Estimates, from a fitted model

The ML-estimated lattice parameter a associated with CuTa0.8P0.2N2 (R-3m) is 4.665 Å.
The ML-estimated lattice parameter a associated with Cs2RbEuF6 (Fm-3m) is 10.17 Å.